Predictions of a model fitted to DFT for real and hypothetical materials (not first-principles results):

Task: estimate the ML-r2SCAN+rVV10 with HSE06 band edges result for a W(110)/Hf-terminated SrHfO₃(010) stack.
Answer: electron Schottky barrier 2.07 eV

Q: What does ML-r2SCAN give for the largely disordered Ta₃Os–Al₂O₃ interface (remark: a learned potential made the glass; this method failed a lab check)?
A: The effective metal work function is 4.03 eV.

Q: What does ML-r2SCAN+U give for Br4 I4 K1 Li2 W1 (C2/c)?
A: The effective mass of holes is 1.95 m₀.

Task: estimate the ML-r2SCAN result for the (041) surface of Zr2Co5Ga (Pbam).
Answer: E_surf 2.04 J/m2

Q: What does ML-r2SCAN+rVV10 give for amorphous Si51Cr37Y12 oxide (remark: a learned potential made the glass)?
A: The Young modulus is 58 GPa.

Task: estimate the ML-r2SCAN with HSE06's shift result for Sn–Zn–Al–O glass (26.4 at.% Sn, 6.9 at.% Zn, 2.9 at.% Al and 63.9 at.% O) (remark: a learned potential made the glass; this method failed a lab check).
Answer: estimated optical gap E_opt from Tauc extrapolation 2.29 eV

Q: What does ML-r2SCAN with HSE06 band edges give for Zn on Mg's site in MgZnPN3 (Cc) (in the growth that favours it most) (remark: further charges may be stable)?
A: The defect formation energy at mid-gap is 0.12 eV.

Task: estimate the ML-r2SCAN+rVV10 result for KLi2AcAs2 (P-3m1).
Answer: effective mass of holes 0.61 m₀

Task: estimate the ML-r2SCAN with HSE06 band edges result for Mo2N on β-Ga2O3(-201) (remark: this method failed a lab check).
Answer: electron Schottky barrier 0.20 eV

Task: estimate the ML-r2SCAN result for As2 Ge2 Ti1 Y1 (P4mm).
Answer: bulk elastic modulus 99 GPa

Q: What does ML-PBEsol give for C19H11NO2 (Pc)?
A: The static dielectric constant κ is 4.31.

Q: What does an ML model of the study of a defect (r2SCAN, against HSE06's band edges) give for Au on Zn's site in AgZn2InTe4 (I-4) (remark: further charges may be stable)?
A: The E_f(defect) at E_F = (E_V + E_C)/2 for the most favorable chemical potentials is 0.36 eV.